Surrogate-model predictions

Calculations on Fm-3m Pt(100) on Cmcm SnSe(111) with ML-predicted r2SCAN+rVV10 (remark: this method failed a lab check: work of separation) yield a separation work of 2.3 J m-2.